Estimates for ideal, clean interfaces

P63/mmc BN(0001) on R-3m YOF(01-12); surrogate r2SCAN+rVV10; ideal work of separation 0.32 J/m^2
antifluorite Li₂O(111)/cubic CdSe(111)A stack; surrogate r2SCAN+rVV10; ideal work of separation 0.45 J/m^2
trigonal Zr₅Te₆(101̄0)/rhombohedral KErS₂(0001) stack; surrogate r2SCAN+rVV10 (remark: this method failed a lab check: work of separation); ideal work of separation 0.34 J/m^2
A15 Nb₃Au(110)/hexagonal Ti₂GaC(0001) stack; surrogate r2SCAN+rVV10; ideal work of separation 4.06 J/m^2
cubic BaSnO₃(100)/orthorhombic SrZrO₃(010) stack; surrogate r2SCAN+rVV10; ideal work of separation 3.11 J/m^2
orthorhombic LaRh(010)/rhombohedral Ni₃Se₂(101̄1) stack; surrogate r2SCAN+rVV10; ideal work of separation 1.49 J/m^2
tetragonal WB(001)/SiC(100) (F4̄3m) stack; surrogate r2SCAN+rVV10 (remark: this method failed a lab check: work of separation); ideal work of separation 5.54 J/m^2
hexagonal Ru(101̄0)/hexagonal MoC(101̄0) stack; surrogate r2SCAN+rVV10; ideal work of separation 5.6 J/m^2